Surrogate-model predictions

{"formula": "4H-SiC", "sg": "P63mc", "case": "O at a site normally held by C and Br on the Si sublattice on neighbouring sites", "xc": "estimated HSE06", "binding energy for Br_Si(-1) + O_C(0) → Br_Si–O_C(-1) [eV]": 2.67}
{"formula": "wurtzite GaN", "case": "single Br atom replacing N as a nearest neighbour of Mn at a site normally held by Ga", "xc": "ML-HSE06", "remark": "shallow levels aren't counted", "thermodynamic +2/+1 level above the valence band [eV]": 0.76}
{"formula": "silicon", "case": "Ag at a site normally held by Si adjacent to the Ag_Si substitutional defect", "xc": "ML-HSE06", "binding energy (positive if they attract) (Ag_Si(0) + Ag_Si(0) → Ag_Si–Ag_Si(0)) [eV]": 1.71}
{"formula": "m-HfO2", "case": "In_Hf-V_Hf pair", "xc": "surrogate HSE06", "binding energy (positive if they attract) (In_Hf(-1) + v_Hf(+1) → In_Hf–v_Hf(0)) [eV]": 0.62}
{"formula": "monoclinic ZrO2", "sg": "P21/c", "case": "Al on Zr's site next to Re on Zr's site", "xc": "ML-estimated HSE06", "remark": "shallow levels aren't counted", "transition level above valence band (+1/0) [eV]": 3.08}
{"formula": "GaAs", "sg": "F-43m", "case": "Ta migration by the vacancy mechanism, zinc-blende, on Ga's site, paired with a vacancy of Ga, charge -1", "xc": "ML-estimated HSE06", "migration barrier [eV]": 2.07}
{"formula": "β-gallium oxide", "sg": "#12", "case": "interstitial vanadium diffusion, 2+ charge state", "xc": "surrogate r2SCAN", "migration barrier [eV]": 0.95}